Learned estimates of DFT results for materials that may not exist (not first-principles results):

Formula	Symmetry	Theory	Remark	Highest zone-center phonon frequency [cm⁻¹]
orthorhombic Ca10HfSc2CdO16	Pca21	ML-DFT-r2SCAN	without LO-TO splitting	628
tetragonal Ca3Mn3SiGe2	P4/nmm	ML-DFT-r2SCAN	without LO-TO splitting	287
tetragonal CsNa2BN2	I4/mmm	ML-DFT-r2SCAN	without LO-TO splitting	1696
monoclinic SrSnO	P21/m	ML-r²SCAN+U	without LO-TO splitting	471
hexagonal RhSeF	P63mc	ML-DFT-r2SCAN	without LO-TO splitting	362
Pa2O4Se	R-3m	ML-DFT-r2SCAN	without LO-TO splitting	583
triclinic K6Mg3SiGe2Te12	P-1	ML-r²SCAN+rVV10	without LO-TO splitting	353
Lu4Al4O11F2	Cc	ML-DFT-r2SCAN	without LO-TO splitting	812
tetragonal Ti2V3FeAs5	I-42m	ML-DFT-r2SCAN	without LO-TO splitting	326
NiF2	Pa-3	ML-r²SCAN+U	without LO-TO splitting	484
rhombohedral Sr2ScSbO6	R3	ML-DFT-r2SCAN	without LO-TO splitting	771
tetragonal V9SiMo7Ir7O48	P42nm	ML-r²SCAN+U	without LO-TO splitting	829
tetragonal Mn2PuO6	P42/mnm	ML-PBEsol+U	without LO-TO splitting	691
rhombohedral GaCrO3	R3c	ML-DFT-HSE06	without LO-TO splitting	723
CuNb3O8	Ccce	ML-r²SCANh	without LO-TO splitting	900
tetragonal Sr2Fe2OS2F2	I4/mmm	ML-DFT-r2SCAN	without LO-TO splitting	444
triclinic Na5Li10Pa3O15	P-1	ML-DFT-r2SCAN	without LO-TO splitting	732
monoclinic Co(BF4)F	C2/c	ML-r²SCAN+U	without LO-TO splitting	1104
monoclinic NiAs3O9	Cc	ML-DFT-r2SCAN	without LO-TO splitting	968
monoclinic K2MoO3S	C2/m	ML-DFT-r2SCAN	without LO-TO splitting	915
monoclinic CaIn4Te7S2	P2/c	ML-r²SCAN+rVV10	without LO-TO splitting	302
YBi2AlS6	C2/c	ML-r²SCAN+rVV10	without LO-TO splitting	444
tetragonal Lu2ZrO5	I-4m2	ML-DFT-r2SCAN	without LO-TO splitting	701
orthorhombic CaZnOS	Cmcm	ML-DFT-r2SCAN	without LO-TO splitting	649
monoclinic Ti3SnS8	P2	ML-DFT-HSE06	without LO-TO splitting	405
orthorhombic Cr2Ru2O11	Pmmn	ML-r²SCAN+U	without LO-TO splitting	1006
triclinic Mg3ZnS4	P1	ML-DFT-r2SCAN	without LO-TO splitting	361
ScNi2FeO6	R3	ML-r²SCAN+U	without LO-TO splitting	623
Al3Sn2F17	P-1	ML-r²SCAN+rVV10	without LO-TO splitting	761
Cu5Al25TeS39	P1	ML-r²SCAN+rVV10	without LO-TO splitting	517
monoclinic BaY2Sc6Sn4Se6S15	C2/c	ML-DFT-r2SCAN	without LO-TO splitting	364
monoclinic Bi4TeSeO2F4	C2	ML-DFT-r2SCAN	without LO-TO splitting	476